Surrogate-model predictions

| formula | theory | remark | interfacial work of separation [J/m^2] |
|---|---|---|---|
| VNi3 (001) [I4/mmm] covered by FeSn (10-10) [P6/mmm] | ML-predicted r2SCAN+rVV10 | - | 3.4 |
| CoPt (100) [P4/mmm] covered by ThNi2 (10-11) [P6/mmm] | ML-predicted r2SCAN+rVV10 | - | 4.35 |
| Ba2CaWO6 (110) [I4/m] covered by InTe (100) [Fm-3m] | ML-predicted r2SCAN+rVV10 | this method failed a lab check: work of separation | 0.99 |
| Cr3Si (100) [Pm-3n] covered by FeNi (100) [P4/mmm] | ML-predicted r2SCAN+rVV10 | - | 4.98 |
| BeO (10-10) [P63mc] covered by GeF2 (101) [P212121] | ML-predicted r2SCAN+rVV10 | - | 0.71 |
| I4/mmm TiAl3(001) on Fm-3m Co2MnSi(110) | ML-predicted r2SCAN+rVV10 | - | 4.06 |
| P63/mmc V2GaC(0001) on Aea2 Si2CN4(100) | ML-predicted r2SCAN+rVV10 | this method failed a lab check: work of separation | 2.84 |
| Pm-3m TaIr3(110) on Pm-3m LaZn(110) | ML-predicted r2SCAN+rVV10 | - | 4.49 |
| P-6m2 MoP(10-11) on I4/mcm KN3(112) | ML-predicted r2SCAN+rVV10 | this method failed a lab check: work of separation | 0.94 |
| Ca (001) deposited on SrSnO3 (001) | ML-predicted r2SCAN+rVV10 | this method failed a lab check: a work of adhesion's change between two substrates | 2.72 |
| AuSn (10-10) [P63/mmc] covered by Th (111) [Fm-3m] | ML-predicted r2SCAN+rVV10 | - | 2.41 |
| P21/c Pt5Se4(001) on Cmcm BaPd(010) | ML-predicted r2SCAN+rVV10 | - | 1.5 |
| Sc2Te3 (001) [Fddd] covered by W2B (211) [I4/mcm] | ML-predicted r2SCAN+rVV10 | this method failed a lab check: work of separation | 1.71 |
| YCu5 (10-10) [P6/mmm] covered by InBi (001) [P4/nmm] | ML-predicted r2SCAN+rVV10 | - | 1.49 |
| ZnGeN2 (100) [Pna21] covered by Ni3B (001) [Pnma] | ML-predicted r2SCAN+rVV10 | this method failed a lab check: work of separation | 3.17 |
| InBi (001) [P4/nmm] covered by TiSi (110) [Pnma] | ML-predicted r2SCAN+rVV10 | - | 1.05 |